Rough figures, taken from calculations and perturbed at random

approximate HSE06 gives the Ge-on-Ga substitution paired with the C_Ga substitutional defect at nearest-neighbour distance in wurtzite GaN a (+2/+1) level measured from the valence band maximum of 2.79 eV.
approximate HSE06 predicts that a C interstitial in cubic diamond (C) has a -1/-2 level, VBM-referenced of 4.27 eV.
approximate HSE06 predicts that a vacant silicon site beside platinum in place of one silicon atom in diamond cubic Si in Fd-3m has a binding energy of the pair in charge state -2 of 4.24 eV.
approximate HSE06 predicts that the Zr vacancy with the V_O defect as its nearest neighbour in HfZrO4 in Pc (an ordered alloy) (remark: v_Zr can rearrange into a lower defect) has a binding energy (positive if they attract) (Fermi level at mid-gap) of 3.21 eV.
approximate HSE06 predicts that a nearest-neighbor pair of a W_Hf substitution and a Ca_Hf substitution in baddeleyite-type HfO2 has an energy gain upon Ca_Hf(-2) + W_Hf(+2) → Ca_Hf–W_Hf(0) of 1.42 eV.
approximate HSE06 predicts that an extra, interstitial hydrogen atom beside a magnesium atom occupying a gallium site in β-Ga2O3 has an energy released by the reaction Mg_Ga(-1) + H_i(+1) → Mg_Ga–H_i(0) of 0.24 eV.
approximate HSE06 gives the Li_Al-Y_Al pair in wurtzite AlN (remark: the host may rearrange around Li_Al–Y_Al(+2); the host may rearrange around Li_Al–Y_Al(+1)) a ε(+2/+1) referenced to the valence band edge of -0.27 eV.
approximate HSE06 predicts that a single Hf atom replacing Al directly beside N substituting for O in θ-Al2O3 has a binding energy with the Fermi level at mid-gap of 0.8 eV.
approximate HSE06 predicts that the C_B-O_N pair in hexagonal BN has a reaction energy gain for C_B(0) + O_N(0) → C_B–O_N(0) of 1.43 eV.
approximate HSE06 gives Al on Ge's site next to As on Ge's site in germanium a E_B (neutral) of 1.43 eV.
approximate HSE06 gives a vacancy of O next to interstitial H in baddeleyite (ZrO2) a binding energy evaluated at the conduction band's bottom of 0.42 eV.
approximate HSE06 predicts that hafnium replacing a lanthanum atom paired with an extra, interstitial oxygen atom in hexagonal La2O3 (remark: a level of Hf_La(0) may be missing) has a binding energy in the neutral charge state of 2.42 eV.
approximate HSE06 predicts that B on Ga's site next to O on As's site in zinc-blende GaAs has a neutral-state association energy of 0.16 eV.
approximate HSE06 gives O at a site normally held by C directly beside a single S atom replacing C in 4H-SiC in P63mc (remark: O_C–S_C(+4) may not be converged) a binding energy (positive if they attract) (Fermi level at the valence band's top) of -1.83 eV.